Estimates, from a fitted model

# ML-estimated highest phonon frequency [cm⁻¹]; ML-estimated Debye temperature [K]
Co<sub>2</sub>AlO<sub>2</sub>N [#36] | 840, 510
Cs2Hg2PtBr8 | 240, 110
La4Ti9Ge4O30 | 890, 480
BaAs<sub>2</sub>W<sub>2</sub>O<sub>12</sub> | 1100, 340
MgY<sub>2</sub>NiO<sub>5</sub> | 740, 500
ErB2Y2 | 520, 300
Na<sub>2</sub>K<sub>2</sub>H<sub>6</sub>Au<sub>2</sub>F<sub>10</sub>O<sub>3</sub> | 1900, 250
Rb<sub>5</sub>Zn<sub>2</sub>AuO<sub>5</sub> | 680, 210
KTa(TiO3)3 [P-6c2] | 950, 430
Sc<sub>0.12</sub>Li<sub>0.08</sub>CdGe<sub>2</sub> | 290, 240
Sr<sub>1.86</sub>Ca<sub>0.14</sub>NiWO<sub>6</sub> | 860, 430
NiC<sub>20</sub>Cl<sub>2</sub>F<sub>28</sub> [#2] | 1800, 210
KVW<sub>2</sub>O<sub>9</sub> | 1100, 300
Na<sub>2</sub>SnO<sub>2</sub> | 580, 310
As2O9 | 1100, 230
Os<sub>2</sub>S<sub>5</sub> | 480, 400
Zr<sub>0.92</sub>Hf<sub>0.08</sub>S<sub>2</sub> | 340, 270
Y<sub>2</sub>SnTe<sub>3</sub> | 160, 220
Mn0.6Sb0.4O2 | 770, 590
Ni(ClO<sub>3</sub>)<sub>2</sub> | 1200, 310
Rb<sub>4</sub>O<sub>3</sub> | 540, 180
MoGa<sub>2</sub> | 280, 390
AgBr<sub>0.94</sub>Cl<sub>0.06</sub> [#225] | 100, 150
HgBiO<sub>6</sub> | 860, 190
Li<sub>2</sub>SeO<sub>3</sub> | 850, 390
BaGd<sub>2</sub>CdO<sub>5</sub> | 620, 330
Nd<sub>2</sub>SnPr<sub>2</sub>O<sub>8</sub> | 630, 410
RbCuSi<sub>2</sub> | 610, 220
GdGa<sub>3</sub>(BiO<sub>3</sub>)<sub>4</sub> | 740, 310
PrB<sub>1.9</sub>P<sub>0.1</sub>Rh<sub>3</sub> | 590, 480
InTiO<sub>3</sub> | 730, 390
ZnHg<sub>3</sub>Te<sub>1.6</sub>Se<sub>0.4</sub>Cl<sub>4</sub> | 330, 140